Properties predicted by machine learning for possibly hypothetical materials (not calculations)

bcc Mo(111)/orthorhombic Ag₃AsS₄(110) by ML-r²SCAN+rVV10 (remark: this method failed a lab check) => ideal work of separation (W_sep) 3.50 J m-2
hexagonal NiSb₃Zr₅ (P6₃/mcm, hexagonal) by ML-r²SCAN => modulus of rigidity 70 GPa
non-crystalline Ni₈₅Si₁₅ by ML-r²SCAN (remark: a learned potential made the glass; the modulus is about 15% above a fully relaxed glass's) => Young's modulus E 127 GPa
junction between BaHf₀.₇₅Ge₀.₂₅O₃ and KTa₀.₅Nb₀.₅O₃ grown on SrGeO₃(001) by an ML model of a dielectric-dependent hybrid + SOC (remark: this method failed a lab check) => ΔEc (KTa₀.₅Nb₀.₅O₃ relative to BaHf₀.₇₅Ge₀.₂₅O₃) -2.54 eV
tetragonal MgO₃Ti (P4mm, tetragonal) by ML-r²SCAN+rVV10 => bulk modulus B 162 GPa
CsUO2(NO3)3 (R-3c), neutral N vacancy, N-rich by ML-r²SCAN => energy of formation 2.73 eV
a-SiO₂/NbO_x/a-HfO₂ (10.9×10¹⁴ Nb atoms/cm² in the interlayer) by ML-r²SCAN (remark: a learned potential made the glass; this method failed a lab check; the HfO2 is largely crystalline) => Vth shift -0.238 V
tetragonal KN₃(100)/cubic AlP(110) by ML-r²SCAN+rVV10 (remark: this method failed a lab check) => ideal work of separation (W_sep) 0.66 J m-2
amorphous Si65B23Na12 oxynitride with 38% N by ML-r²SCAN with HSE06's shift (remark: a learned potential made the glass; this method failed a lab check) => estimated Tauc gap energy ET 5.33 eV
bilayer GaSiTe by ML-r²SCAN+rVV10 (remark: this method failed a lab check) => work of adhesion (Wad) 0.255 J m-2
orthorhombic BaNiZn₄(101) surface (Immm, orthorhombic) by ML-r²SCAN => work function φ 3.06 eV
orthorhombic BiO₆ReSb (Pna2₁, orthorhombic) by ML-HSE => estimated electronic band gap 1.86 eV
F-43m SiC(110) on Fm-3m Xe(111) by ML-r²SCAN+rVV10 (remark: this method failed a lab check) => ideal work of separation (W_sep) 0.16 J m-2
orthorhombic CaPtRu (Imma, orthorhombic) by ML-r²SCAN => Drude plasma energy ħΩ_p 4.74 eV
NaAsP2O7 (P1), O vacancy by ML-DD-RSH-CAM (remark: further charges may be stable) => donor level (+/0) above Ev 3.71 eV
triclinic Ba₈K₈LaO₃₂V₇ (P1, triclinic) by ML-r²SCAN => modulus of rigidity 25.7 GPa
AuInGa4 (C2/m) by ML-r²SCAN => estimated electronic band gap 0.00 eV
SnO₂-ZnO-CaO glass (molar ratio 65:20:15) by ML-r²SCAN+rVV10 (remark: a learned potential made the glass) => mass density ρm 5.97 g cm⁻³
rhombohedral Ca₂EuO₈V₂ (R3̄m, rhombohedral) by ML-r²SCAN0 => total (electronic + ionic) dielectric constant 16.4
monoclinic H₃Li₂Pd (C2/m, monoclinic) by ML-r²SCAN => heat of formation -0.37 eV atom⁻¹
CaTa4O11 (C2), neutral Ta vacancy, Ta-rich by ML-r²SCAN => energy of formation 15.54 eV
LiSr2IO6 (I4/m) by ML-r²SCAN => Tr(κL)/3 of the isotopically pure material at 300 K (BTE, r2SCAN functional) 1.66 W m⁻¹ K⁻¹
Al₂O₃-Ta₂O₅-Y₂O₃ glass (molar ratio 50:37:13) by an ML model of a learned potential => ρ_mass 5.41 g cm⁻³
Mo3AuN (Pm-3m), (221) surface by ML-r²SCAN => work function φ 4.32 eV
tetragonal ordered Mg₀.₅Cd₀.₅SnAs₂ (I4̄, tetragonal), point defect In(Cd) by ML-HSE (remark: further charges may be stable) => donor level (+/0) above Ev 0.82 eV
Te₅₉Ga₁₈Sb₁₆Se₇ glass by ML-r²SCAN+rVV10 (remark: a learned potential made the glass) => Young's modulus E 22.7 GPa
ML ZrS₃ contacted by Au(110) by ML-r²SCAN+rVV10 with HSE06 band edges (remark: this method failed a lab check) => electron injection barrier 0.11 eV
orthorhombic ClO₃Ru (Pnma, orthorhombic) by ML-r²SCAN => me* 2.11 mₑ
tetragonal Al₂LaRh₂(116) surface (I4/mmm, tetragonal) by ML-r²SCAN => work function φ 3.63 eV
junction between KNbO₃ and AgNbO₃ grown on SrSn₀.₇₅Ti₀.₂₅O₃(001) by an ML model of a dielectric-dependent hybrid + SOC (remark: this method failed a lab check) => ΔEv (KNbO₃ relative to AgNbO₃) -0.61 eV
La₄₃.₇O₃₇.₇N₁₈.₆ glass by ML-r²SCAN+rVV10 (remark: a learned potential made the glass) => mass density ρm 6.04 g cm⁻³
monoclinic Ga₂In₄N₁₂Si₃Zn₃ (P2₁, monoclinic) by ML-r²SCAN => electronic part of the relative permittivity at the r²SCAN level 5.63